# Neural-network predictions for real and hypothetical materials

With ML-r2SCAN+U, we obtain for rhombohedral Ni2GaPdO6 in R3 a B/G of 2.5.